Machine-learning estimates, not calculations

| Crystal | Theory | Remark | Work of separation [J/m2] |
|---|---|---|---|
| cubic Ti3AlN (100) on cubic SrPd2 (111) | ML-r2SCAN+rVV10 | - | 2.14 |
| R-3m Bi2Se3(0001) on I4/mmm K2HgO2(110) | ML-r2SCAN+rVV10 | - | 0.28 |
| Au (111)–Ti-terminated Mn5Si3-type Ti5Si3 (0001) interface | ML-r2SCAN+rVV10 | this method has passed no lab check, and failed one on pairs that react | 3.33 |
| Pnma MoGe2(001) on Pnnm InS(010) | ML-r2SCAN+rVV10 | this method failed a lab check: work of separation | 1.82 |